ML estimates for materials that may not exist.

According to ML-RPBE, Hf$_4$BN$_3$(1 0 0) [Pm$\bar{3}$m] has an adsorption energy of H by RPBE of -0.2 eV.